Estimates for ideal, clean interfaces

{"formula": "Pd(111) in contact with CaTiO3(001)", "xc": "surrogate r2SCAN+rVV10", "remark": "this method failed a lab check: a work of adhesion's change between two substrates", "work of separation [J/m²]": 1.18}
{"formula": "cubic Pd(100)/cubic ScPdSb(100) junction", "xc": "surrogate r2SCAN+rVV10", "remark": "this method failed a lab check: work of separation", "work of separation [J/m²]": 3.01}
{"formula": "orthorhombic Nb2C(011)/tetragonal CuAlS2(101) junction", "xc": "surrogate r2SCAN+rVV10", "remark": "this method failed a lab check: work of separation", "work of separation [J/m²]": 1.85}
{"formula": "cubic Ta(100)/cubic YNiSb(110) junction", "xc": "surrogate r2SCAN+rVV10", "remark": "this method failed a lab check: work of separation", "work of separation [J/m²]": 2.78}